1. Ti2AlGe3 (No. 59), (101) facet: an ML model of the study of adsorption in HSE06 (starting from r2SCAN's structures) hydrogen adsorption energy calculated with the HSE06 hybrid functional -0.44 eV
2. Y13Cd2 (No. 2), (001) facet: ML-BEEF-vdW, on RPBE's structures BEEF-vdW adsorption energy of OH -2.68 eV
3. ScRhCu2 (No. 139), (112) facet: ML-r2SCAN ΔE_H* (r2SCAN) -0.78 eV
4. NbCu6Se5 (No. 155), (10-11) facet: ML-RPBE ΔE_H (RPBE) 0.21 eV
5. WHfN2 (No. 123), (110) facet: ML-r2SCAN ΔE_S* (r2SCAN) -2.15 eV
6. ZrCoIn (No. 63), (130) facet: ML-BEEF-vdW, on RPBE's structures E_ads(H) from BEEF-vdW -0.70 eV
7. InNi12IrPt8 (P4/mmm), (112) surface: ML-RPBE ΔE_H (RPBE) -0.49 eV
8. AcSbSe3 (No. 14), (001) facet: an ML model of the study of adsorption in HSE06+D4 (starting from r2SCAN's structures) adsorption energy of nitrogen from HSE06 with the D4 dispersion correction 1.65 eV